ML-DFT-r2SCAN predicts that BaTa7O9 (Pm, #6) has a Young's modulus of 330 GPa. ML-DFT-r2SCAN predicts that Ta3VPd (I4/mmm, #139) has a Young's modulus of 164 GPa. ML-DFT-r2SCAN predicts that Cu3InC (Pm-3m, #221) has a Young's modulus of 146 GPa. ML-DFT-r2SCAN gives ErCr4Al8 (I4/mmm, #139) a Young's modulus of 198 GPa. ML-r2SCAN+rVV10 gives La3IrPd4Cd4Al4 (Fm-3m) a Young's modulus of 83 GPa. ML-r2SCAN+rVV10 predicts that ordered Si0.5Ge0.5Se2 (I-4, #82) has a Young's modulus of 42.4 GPa. ML-DFT-r2SCAN gives Tm2YMg2Si3O11N (I-4, #82) a Young's modulus of 223 GPa. ML-DFT-r2SCAN gives Al2V10Mo3Ru9 (I-43m, #217) a Young's modulus of 295 GPa. ML-r2SCAN+rVV10 gives Ba3Ca3BiP3 (Fdd2, #43) a Young's modulus of 48.2 GPa. ML-r2SCAN+rVV10 predicts that NaMg2AlTe4 (I-4, #82) has a Young's modulus of 25.8 GPa. ML-DFT-r2SCAN predicts that ZrZnPd2Cu2Al2 (P-4m2, #115) has a Young's modulus of 110 GPa. ML-DFT-r2SCAN predicts that ScVWO7 (R-3m, #166) has a Young's modulus of 73 GPa. ML-DFT-r2SCAN gives ordered MgHf0.5Zr0.5N2 (R-3m, #166) a Young's modulus of 328 GPa. ML-r2SCAN+U predicts that Li2FeIn(P2S7)2 (P1, #1) has a Young's modulus of 26.0 GPa. ML-r2SCAN+U gives La2ThMnPb2O8 (P-1) a Young's modulus of 92 GPa. ML-DFT-r2SCAN gives Li6CaZr3CoGe4 (P4/mmm) a Young's modulus of 126 GPa.